Surrogate-model predictions

formula	functional	remark	ideal work of separation [J m⁻²]
cubic NiAl (111)/hexagonal Hf$_2$S (10-10) stack	ML-r2SCAN+rVV10	-	3.1
I41/amd Sn(110) on Pmmn RuB2(110)	ML-r2SCAN+rVV10	-	1.9
hexagonal MoC (10-10)/cubic Mo$_3$Si (110) stack	ML-r2SCAN+rVV10	-	4.95
fcc Al (111)/L12 NbIr$_3$ (110) stack	ML-r2SCAN+rVV10	-	5.22
P6/mmm ThNi2(0001) on Pnma Cr3C(010)	ML-r2SCAN+rVV10	-	5.53
WC-type MoP (10-10)/orthorhombic SrH$_2$ (011) stack	ML-r2SCAN+rVV10	this method failed a lab check: work of separation	1.27
Pm-3m CuAu3(110) on P-4m2 AlGaAs2(112) [zincblende (110)]	ML-r2SCAN+rVV10	this method failed a lab check: work of separation	1.75
cubic Lu$_2$Ti$_2$O$_7$ (100)/rhombohedral AlF$_3$ (01-12) stack	ML-r2SCAN+rVV10	-	1.36
Pd (111) coating on K-terminated KMgF$_3$ (001)	ML-r2SCAN+rVV10	this method failed a lab check: a work of adhesion's change between two substrates	0.38
hexagonal NbB$_2$ (10-11)/NiAs-type RhTe (10-11) stack	ML-r2SCAN+rVV10	-	2.41
orthorhombic Cr$_3$C$_2$ (101)/cubic SrS (100) stack	ML-r2SCAN+rVV10	this method failed a lab check: work of separation	1.67
orthorhombic Ni$_3$B (010)/tetragonal CsN$_3$ (101) stack	ML-r2SCAN+rVV10	this method failed a lab check: work of separation	0.83